Task: estimate the ML-r2SCAN+rVV10 result for Al2CdSiRh2S9 [#10].
Answer: formation energy -0.84 eV/atom

Q: What does ML-r2SCAN+rVV10 give for Y4Al2N [I4/mmm] (remark: without LO-TO splitting)?
A: The highest phonon wavenumber at q = 0 (without LO–TO splitting) is 460 cm⁻¹.

Task: estimate the ML-r²SCAN result for a (010) slab of Mg2HgS3 [#9] (from the bulk band edges).
Answer: ionization potential 6.55 eV

Q: What does ML-r²SCAN give for V12PtGe3 [#47]?
A: The intrinsic resistivity at 300 K is 149 uOhm cm.

Task: estimate the ML-r2SCAN+rVV10 with HSE06 band edges result for Fd-3m Si(100) on P3121 GaAsO4(0001).
Answer: barrier height for holes going from Si to GaAsO4 4.19 eV

Q: What does ML-DD-RSH-CAM give for Tb on Mg's site in Mg4Nb2O9 [P-3c1] (remark: further charges may be stable; 4f levels left out)?
A: The trap level Et − Ev (+1/0) is 5.37 eV.

Q: What does ML-r2SCAN+rVV10 give for monolayer ZrSe2 on Cu(110)?
A: The work of adhesion W_adh for rigid separation is 1.13 J/m^2.

Task: estimate the ML-r²SCAN result for the (100) surface of NaAlSiSe4 [I-4].
Answer: ionization potential 6.27 eV

Q: What does ML-r2SCAN+rVV10 with HSE06 band edges give for 1L-PtSe2 on an Au (110) electrode (remark: this method failed a lab check)?
A: The Schottky barrier Φn is 0.79 eV.

Q: What does ML-r²SCAN give for a (210) slab of copper indium selenide [#33]?
A: The surface energy γ is 0.39 J/m^2.

Task: estimate the ML-r²SCAN result for GaMn6N3 [#11].
Answer: shear modulus G 67 GPa

Q: What does ML-HSE06+SOC give for the InAlAs (37.5% In)/InAlAs (31.25% In) heterojunction grown on InAs0.6875P0.3125(001) (remark: this method failed a lab check)?
A: The barrier height for holes going from In0.375Al0.625As to In0.3125Al0.6875As is 0.00 eV.

Q: What does ML-r²SCAN give for crystalline Ti3WN4 on a-Al2O3 (remark: a learned potential made the glass)?
A: The work of adhesion Wad for rigid separation is 1.40 J/m^2.

Task: estimate the ML-r2SCAN+rVV10 result for amorphous Zr62La25Al8Y5 oxide (remark: a learned potential made the glass).
Answer: formation energy per atom (E_form) -3.69 eV/atom

Q: What does ML-r2SCAN+rVV10 with HSE06 band edges give for 1L-GeSe on a Pt (110) electrode (remark: this method failed a lab check)?
A: The Schottky barrier Φn is 0.90 eV.

Task: estimate the ML-PBEsol+U result for CsF2 [#64].
Answer: static dielectric constant κ 8.3

Q: What does ML-r2SCAN+rVV10 with HSE06 band edges give for Rb2PtS2 (001) with a CaTe (100) overlayer?
A: The barrier height for holes going from CaTe to Rb2PtS2 is -1.43 eV.

Q: What does ML-r²SCAN give for Co35Fe35Ta17P13 amorphous alloy (at.%) (remark: a learned potential made the glass; the modulus is about 15% above a fully relaxed glass's)?
A: The Young's modulus is 163 GPa.

Task: estimate the ML-r²SCAN result for a neutral O vacancy in Ba3La3Ru2SeO11 [P-1] (O-rich).
Answer: formation enthalpy 3.87 eV

Q: What does ML-r²SCAN give for the (10-1) surface of Cs5Ge2TeS6 [C2/m]?
A: The surface energy γ is 0.13 J/m^2.

Q: What does ML-r²SCAN give for a (100) slab of AgHg2PO4 [#55]?
A: The surface energy γ is 0.42 J/m^2.

Task: estimate the ML-HSE result for Os2SiS3 [P-1].
Answer: high-frequency dielectric constant ε∞ 13.6

Q: What does ML-r²SCAN give for Y4NiO7 [#5]?
A: The electron effective mass is 4.0 m0.

Task: estimate the ML-r2SCAN+rVV10 result for a (1-10) slab of Ag2CdGeTe3Se [#1] (from the bulk band edges).
Answer: ionization potential 5.32 eV